Machine-learning estimates, not calculations

At the estimated r2SCAN+rVV10 level, CaO2(001) (I4/mmm) deposited on YCuS2(100) (Pnma) shows a work per unit area to separate the interface into two free surfaces of 0.51 J/m^2.

At the estimated r2SCAN+rVV10 level, TiH2(112) (I4/mmm) deposited on Ti3SiC2(10-12) (P6_3/mmc) shows a work per unit area to separate the interface into two free surfaces of 3.23 J/m^2.

According to estimated r2SCAN+rVV10, LaRh2(100) (Fd-3m) deposited on WO3(001) (P4/nmm) (remark: this method failed a lab check: work of separation) has a work per unit area to separate the interface into two free surfaces of 2.64 J/m^2.

According to estimated r2SCAN+rVV10, KPrS2(10-14) (R-3m) deposited on RbAu(110) (Pm-3m) has a work per unit area to separate the interface into two free surfaces of 0.47 J/m^2.

At the estimated r2SCAN+rVV10 level, P4/nmm BaHI(001) on P3221 SiO2(10-11) shows a work per unit area to separate the interface into two free surfaces of 0.54 J/m^2.

At the estimated r2SCAN+rVV10 level, ZrN(100) (Fm-3m) deposited on GaN(110) (F-43m) (remark: this method failed a lab check: work of separation) shows a work per unit area to separate the interface into two free surfaces of 1.63 J/m^2.

According to estimated r2SCAN+rVV10, AgLaOS(001) (P4/nmm) deposited on PrOI(001) (P4/nmm) has a work per unit area to separate the interface into two free surfaces of 0.51 J/m^2.

At the estimated r2SCAN+rVV10 level, P63/mmc Ho(0001) on P6/mmm NdGa2(0001) shows a work per unit area to separate the interface into two free surfaces of 2.85 J/m^2.

According to estimated r2SCAN+rVV10, TaNi2(112) (I4/mmm) deposited on Ti5Al2C3(0001) (R-3m) has a work per unit area to separate the interface into two free surfaces of 4.67 J/m^2.

At the estimated r2SCAN+rVV10 level, Cu(100) (Fm-3m) deposited on Zr(0001) (P6_3/mmc) shows a work per unit area to separate the interface into two free surfaces of 3.69 J/m^2.

At the estimated r2SCAN+rVV10 level, Ca(001) on α-cristobalite-structured SiO2(101) (remark: this method failed a lab check: a work of adhesion's change between two substrates) shows a reversible work per unit area to separate the interface into two free surfaces of 0.56 J/m^2.

At the estimated r2SCAN+rVV10 level, YVO4(110) (I4_1/amd) deposited on Cu2HgSiS4(110) (Pmn2_1) shows a work per unit area to separate the interface into two free surfaces of 0.53 J/m^2.

At the estimated r2SCAN+rVV10 level, PtSe2(0001) (P-3m1) deposited on CaCN2(01-12) (R-3m) (remark: this method failed a lab check: work of separation) shows a work per unit area to separate the interface into two free surfaces of 0.33 J/m^2.

At the estimated r2SCAN+rVV10 level, TaP(001) (I4_1md) deposited on Ru(0001) (P6_3/mmc) shows a work per unit area to separate the interface into two free surfaces of 5.83 J/m^2.

At the estimated r2SCAN+rVV10 level, PdCu3(100) (Pm-3m) deposited on OsP2(101) (Pnnm) (remark: this method failed a lab check: work of separation) shows a work per unit area to separate the interface into two free surfaces of 3.03 J/m^2.

At the estimated r2SCAN+rVV10 level, Lu(10-11) (P6_3/mmc) deposited on SrMg2N2(0001) (P-3m1) (remark: this method failed a lab check: work of separation) shows a work per unit area to separate the interface into two free surfaces of 1.95 J/m^2.